Estimates for ideal, clean interfaces

film of Nb21S8 (100) on ZrN (100); estimated r²SCAN+rVV10; ideal work of separation: 2.9 J/m²
film of TbHg (111) on rhombohedral LaAlO3 (0001); estimated r²SCAN+rVV10 (remark: this method failed a lab check: work of separation); ideal work of separation: 1.6 J/m²
film of Ti (10-10) on Ca2Si (100); estimated r²SCAN+rVV10 (remark: this method failed a lab check: work of separation); ideal work of separation: 2.1 J/m²
I4/mcm Zr2Si(001) on F-43m YNiBi(100); estimated r²SCAN+rVV10 (remark: this method failed a lab check: work of separation); ideal work of separation: 2.7 J/m²
film of SrMg2Bi2 (10-11) on LaGaO3 (100); estimated r²SCAN+rVV10; ideal work of separation: 1.3 J/m²
P6/mmm SrAg5(10-10) on Pmmn Cu3Sn(100); estimated r²SCAN+rVV10; ideal work of separation: 1.9 J/m²
P4/mbm Mo3B2(100) on R-3m Y2C(0001); estimated r²SCAN+rVV10; ideal work of separation: 3.3 J/m²
film of V5Si3 (101) on Ir3Si (101); estimated r²SCAN+rVV10; ideal work of separation: 5.1 J/m²
Pm-3n V3Sb(110) on R-3m SrCN2(01-12); estimated r²SCAN+rVV10 (remark: this method failed a lab check: work of separation); ideal work of separation: 1.8 J/m²
film of LaPb3 (110) on Rh (100); estimated r²SCAN+rVV10; ideal work of separation: 3 J/m²
film of Sc3InN (111) on TaSe3 (10-1); estimated r²SCAN+rVV10; ideal work of separation: 1.8 J/m²
film of MgAu (100) on Bi2Al4O9 (100); estimated r²SCAN+rVV10 (remark: this method failed a lab check: work of separation); ideal work of separation: 0.4 J/m²
Pm-3m BaZrO3(100) on I41/amd BaCu2O2(001); estimated r²SCAN+rVV10; ideal work of separation: 2.4 J/m²
P-3m1 Mg3Sb2(10-11) on Fm-3m Na2S(111); estimated r²SCAN+rVV10; ideal work of separation: 0.7 J/m²
film of Li (110) on Tb (10-11); estimated r²SCAN+rVV10; ideal work of separation: 1.3 J/m²
Ti2N (101)/Sr (111) interface; estimated r²SCAN+rVV10 (remark: this method has passed no lab check, and failed one on pairs that react); ideal work of separation: 1.5 J/m²
film of Cu3Au (110) on ThTe (111); estimated r²SCAN+rVV10; ideal work of separation: 3.1 J/m²
Ti(0001) on Ta2O5(100) (B-type pentoxide structure); estimated r²SCAN+rVV10 (remark: this method failed a lab check: a work of adhesion's change between two substrates); ideal work of separation: 3.4 J/m²
Pm-3m TiRu(110) on P42/m PdS(110); estimated r²SCAN+rVV10 (remark: this method failed a lab check: work of separation); ideal work of separation: 2.8 J/m²
film of hexagonal Co (10-10) on Mg (10-10); estimated r²SCAN+rVV10; ideal work of separation: 2.8 J/m²
Pm-3m ScAl3(100) on R-3 CaSnO3(0001); estimated r²SCAN+rVV10 (remark: this method failed a lab check: work of separation); ideal work of separation: 0.7 J/m²
Im-3m Nb(100) on Pm-3m VTc(110); estimated r²SCAN+rVV10; ideal work of separation: 4.5 J/m²
film of MnPS3 (001) on Mg4Nb2O9 (0001); estimated r²SCAN+rVV10; ideal work of separation: 0.4 J/m²
film of Zr3Te (110) on CoAl (110); estimated r²SCAN+rVV10; ideal work of separation: 3.9 J/m²